Properties predicted by machine learning for materials that may not exist

Q: What does ML-r2SCAN+rVV10 give for glassy Zr23Lu22Se55 (remark: a learned potential made the glass)?
A: The ρ is 7.20 g cm⁻³.